Estimated by a model fitted to DFT

When Pm-3m HfRu(111) on I4/mmm K2HgO2(001) is calculated with ML-r²SCAN+rVV10 (remark: this method failed a lab check: work of separation), the work of separation is 2.38 J/m².
When MnPt(001) on top of CrB(111) is calculated with ML-r²SCAN+rVV10, the work of separation is 3.96 J/m².
We ran ML-r²SCAN+rVV10 on LaMg2(100) on top of FeCo(110) and found that its work of separation is 2.77 J/m².
We ran ML-r²SCAN+rVV10 on P4/mbm Nb3Si2(110) on Pnma Sr2Ge(100) (remark: this method failed a lab check: work of separation) and found that its work of separation is 1.79 J/m².
When HfW2(111) on top of MgAl2C2(10-11) is calculated with ML-r²SCAN+rVV10 (remark: this method failed a lab check: work of separation), the work of separation is 2.79 J/m².
When Sr3GeO(100) on top of Ca3SnO(110) is calculated with ML-r²SCAN+rVV10, the work of separation is 1.78 J/m².
We ran ML-r²SCAN+rVV10 on SrPd2(100) on top of RuAl(100) and found that its work of separation is 3.17 J/m².
We ran ML-r²SCAN+rVV10 on WTe2(001) on top of SrPd5(0001) and found that its work of separation is 1.51 J/m².
When Nb3B2(111) on top of Ta2Ni(110) is calculated with ML-r²SCAN+rVV10, the work of separation is 5.13 J/m².
When BaPd(010) on top of ScSb(100) is calculated with ML-r²SCAN+rVV10, the work of separation is 0.89 J/m².
When Sb(0001) on top of LiNbO2(0001) is calculated with ML-r²SCAN+rVV10 (remark: this method failed a lab check: work of separation), the work of separation is 0.51 J/m².
We ran ML-r²SCAN+rVV10 on Cs(111) on top of SrSn(010) and found that its work of separation is 0.24 J/m².